Estimates, from a fitted model

For each compound: ML-estimated Debye temperature [K]; ML-estimated volume per atom [Å³/atom]; ML-estimated incompressibility [gigapascals]
ScRe<sub>2</sub>Ge<sub>2</sub> 340 16.04 179
TaYTiVHf 210 20.4 91
Tb<sub>2</sub>Pb<sub>4</sub>O<sub>7</sub> 210 17.98 47.3
V<sub>3</sub>Al<sub>0.6</sub>P<sub>0.4</sub> 450 13.50 178
Mn<sub>2</sub>GeRh 340 13.68 145
NiSnP<sub>2</sub> 350 17.18 99
NaZrAgTe3 160 28.1 31.5
TaB<sub>2</sub>Au<sub>3</sub> (P6/mmm, No. 191) 240 13.35 200
SrNi<sub>2</sub>Sb<sub>2</sub> 230 20.9 62
Cu<sub>7</sub>Pt (Fm-3m, No. 225) 320 12.22 160
LiNb<sub>6</sub>Se<sub>8</sub> 260 19.86 88
Na<sub>6</sub>H<sub>2</sub>IrO<sub>6</sub> 350 11.99 44.2
PbBi<sub>0.91</sub>Sb<sub>1.09</sub>Te<sub>4</sub> 160 32.7 39.5
Tb<sub>3</sub>Co<sub>13</sub>SiGe<sub>8</sub> 420 14.07 157
RbSb2Os2 180 25.4 47.0
Hf<sub>0.24</sub>Zr<sub>0.76</sub>CuSn 320 18.44 107
BaAl<sub>6</sub>Ir<sub>3</sub> 340 17.95 108
I<sub>2</sub>O<sub>7</sub> 270 14.39 28.2
BaSb12Pd4 210 25.4 75
Li<sub>2</sub>Ni<sub>3</sub>B 390 10.84 114
Ho<sub>2</sub>Ni<sub>12</sub>As<sub>7</sub> 340 13.69 153
Y3Cu4Si13 (Pm-3n) 480 16.85 107
SrLaCa<sub>2</sub>O<sub>5</sub> 420 15.40 101
Ti<sub>2</sub>CTe 470 15.09 144